Surrogate-model predictions for real and hypothetical materials (not simulated directly):

Q: What does ML-r2SCAN+rVV10 with HSE06 band edges give for Pm3̄m CsAu (110) covered by P4₂/mnm TaO₂ (110) (remark: this method failed a lab check)?
A: The n-type SBH is -0.02 eV.

Q: What does ML-DFT (r2SCAN) give for Ba₇Bi₈O₂₄ in P4̄m2, #115?
A: The plasma energy is 3.06 eV.

Task: estimate the ML-hybrid DFT (HSE06) result for the (001) surface of YAg₃PdO₄ in Pnma, #62 (from the bulk band edges).
Answer: VBM depth below vacuum 5.69 eV

Q: What does ML-DFT (r2SCAN) give for the (101̄4) surface of Mo₃As₂ in R32, #155?
A: The hydrogen adsorption energy calculated with the r²SCAN functional is -0.69 eV.

Q: What does ML-DFT (r2SCAN) give for indium dissolved at low concentration in iridium in Fm3̄m, #225?
A: The solution energy relative to the elemental solute is 0.51 eV.

Task: estimate the ML-DFT (r2SCAN) result for Y2Pt3Zn in P63/mmc.
Answer: modulus of elasticity in shear 58 GPa

Q: What does ML-r2SCAN+U give for ordered Rb₁.₅Na₁.₅VO₄ in P4̄m2, #115?
A: The modulus of elasticity in shear is 19.2 GPa.

Task: estimate the ML-DFT (r2SCAN) result for amorphous Mg-Ca (27 at.% Ca, balance Mg) (remark: a learned potential made the glass).
Answer: gravimetric density 2.06 g/cm³

Q: What does an ML model of a dielectric-dependent hybrid+SOC give for the K₀.₅Na₀.₅NbO₃/SrSnO₃ interface, (001) orientation, at the in-plane lattice constant of LaInO₃ (remark: this method failed a lab check)?
A: The valence band offset Ev(first layer) − Ev(second layer) is 0.78 eV.

Task: estimate the ML-DFT (r2SCAN) result for the (101) surface of HfCuGe₂ in P4/nmm, #129.
Answer: surface formation energy 1.61 J m-2

Task: estimate the ML-DFT (r2SCAN) result for Y2Be2Zn6TeO10 in P-3m1.
Answer: effective mass (holes) 1.55 m_0

Task: estimate the ML-r2SCAN+rVV10 result for the (116) surface of Mg₄As₂S in P4₂/nmc, #137.
Answer: VBM depth below vacuum 4.57 eV